# Learned estimates of DFT results for known or invented materials (not calculations)

When cubic AgCl(110) covered by orthorhombic perovskite NaMgF3(001) is calculated with ML-r²SCAN+rVV10 (remark: this method failed a lab check), the work of separation is 0.64 J/m². When trigonal La2O3(01-11) covered by cubic K2SiF6(110) is calculated with ML-r²SCAN+rVV10 (remark: this method failed a lab check), the work of separation is 0.47 J/m².